Learned estimates of DFT results (not first-principles results):

When a Te$_3$Zr$_4$(211) slab (I$\bar{4}$3d) is calculated with ML-DFT-r2SCAN, the surface energy is 0.96 J/m².